Neural-network predictions for real and hypothetical materials (not calculations):

Within ML-r2SCAN with HSE06 band edges, the ScIn3/3C-SiC(110) metal-semiconductor junction (remark: this method failed a lab check) is found to have an electron injection barrier of 0.6 eV.